Machine-learning estimates, not calculations

formula & space group & system & theory & rate-limiting migration barrier [eV] \\
\hline
LiTaO3 & R3c & interstitially diffusing Ru carrying total charge +2, rhombohedral & ML-HSE06 & 2.42 \\